Machine-learning estimates, not calculations

Compound, Space group, System, Functional, Migration barrier [eV]
N2OSi2, Cmc21, "interstitial P (P_i) diffusion, orthorhombic, charge state +5", ML-predicted r²SCAN, 2.18
CSi, F-43m, "diffusion of C-site Cd via C vacancies, 3C, charge state 0", ML-HSE06, 5.16
OSn, P4/nmm, "interstitial H (H_i) diffusion, tetragonal, charge state -1", estimated HSE06, 0.57
In2O3, Ia-3, "interstitial P (P_i) diffusion, bixbyite, charge state +1", ML-predicted r²SCAN, 1.64
OZn, P63mc, "diffusion of Zn-site Ti via Zn vacancies, wurtzite, charge state 0", ML-estimated HSE06, 1.56
CdTe, F-43m, "interstitial Mn (Mn_i) diffusion, zinc-blende, charge state +1", ML-estimated r²SCAN, 0.63
HfO4Si, I41/amd, "interstitial P (P_i) diffusion, zircon-type, charge state +1", surrogate r²SCAN, 0.95
Al2O3, R-3c, "diffusion of O-site P via O vacancies, corundum, charge state +3", estimated HSE06, 2.5
SrTiO3, I4/mcm, "H migration by the interstitial mechanism, tetragonal, charge -1", surrogate HSE06, 0.93
ZrSiO4, I41/amd, "Al migration by the interstitial mechanism, zircon-type, charge +1", surrogate HSE06, 1.2
AsB, F-43m, "interstitial Cu (Cu_i) diffusion, zinc-blende, charge state -1", surrogate HSE06, 1.13
BeO, P63mc, "diffusion of Be-site Sr via Be vacancies, wurtzite, charge state -2", ML-estimated r²SCAN, 2.39
O3Sc2, Ia-3, "interstitial Br (Br_i) diffusion, bixbyite, charge state +3", ML-estimated r²SCAN, 1.94
Ge, Fd-3m, "diffusion of Ge-site Mg via Ge vacancies, diamond-cubic, charge state -2", ML-predicted HSE06, 1.29
O3Y2, Ia-3, "interstitial F (F_i) diffusion, bixbyite, charge state +1", surrogate r²SCAN, 1.96
O2Zr, P42/nmc, "diffusion of Zr-site Ti via Zr vacancies, tetragonal, charge state -4", ML-predicted r²SCAN, 2.89
InP, F-43m, "interstitial Ru (Ru_i) diffusion, zinc-blende, charge state +2", ML-predicted HSE06, 1.38
N4Si3, P63/m, "interstitial In (In_i) diffusion, β-phase, charge state +3", ML-predicted r²SCAN, 0.13
MgO, Fm-3m, "diffusion of Mg-site Fe via Mg vacancies, rock-salt, charge state 0", surrogate r²SCAN, 2.54
HfO2, Pca21, "interstitial N (N_i) diffusion, polar orthorhombic, charge state +1", surrogate r²SCAN, 1.23
Ga2O3, C2/m, "interstitial Hf (Hf_i) diffusion, β-phase, charge state +2", surrogate r²SCAN, 1.87
NTa, P-6m2, "diffusion of Ta-site Be via Ta vacancies, WC-type", estimated r²SCAN, 2.94
TeZn, F-43m, "interstitial In (In_i) diffusion, zinc-blende, charge state +3", estimated HSE06, 1.15
GaSb, F-43m, "interstitial Hf (Hf_i) diffusion, zinc-blende, charge state +4", ML-estimated HSE06, 1.91